Machine-learning estimates, not calculations

According to estimated r²SCAN+rVV10, Im-3m Li(100) on Fm-3m LiF(100) (remark: this method failed a lab check: work of separation) has a work of separation of 0.39 J/m².

According to estimated r²SCAN+rVV10, α-Ta(100)/tetragonal AgYTe<sub>2</sub>(001) (remark: this method failed a lab check: work of separation) has a work of separation of 1.85 J/m².

At the estimated r²SCAN+rVV10 level, cubic calcium selenide (100)/tetragonal copper cadmium germanium selenide (001) shows a work of separation of 0.63 J/m².

At the estimated r²SCAN+rVV10 level, tetragonal molybdenum dioxide (100)/D8m pentavanadium trisilicide (101) shows a work of separation of 3.37 J/m².